Neural-network predictions for real and hypothetical materials

formula & symmetry & system & method & remark & result \\
\hline
TiCrV3Se8 & R3m & - & ML-DFT (r2SCAN) & without LO-TO splitting & ω_max(Γ) 323 1/cm \\
Co3AuN & I-43m & (110) surface & ML-DFT (r2SCAN) & - & WF 4.7 eV \\
glassy As31Sb18Si5Se46 & - & - & ML-r2SCAN with HSE06's shift & a learned potential made the glass; this method failed a lab check & predicted band gap energy by the Tauc method 1.3 eV \\
Co2Si3 & P63/mmc & - & ML-DFT (r2SCAN) & - & shear modulus G 82 GPa \\
Ba4Sr4AgAu2 & P6mm & - & ML-PBEsol+SOC & - & ρ(300 K) 110 μΩ·cm \\
La2Cu3Ir2Pt & P2 & - & ML-DFT (r2SCAN) & - & predicted band gap E_g 0.0 eV \\
Ba2Ta2O7 & Cmcm & - & ML-hybrid DFT (HSE06) & - & electronic dielectric constant 4.0 \\
Y3HfN4 & C2/m & - & ML-DFT (r2SCAN) & - & compression modulus 196 GPa \\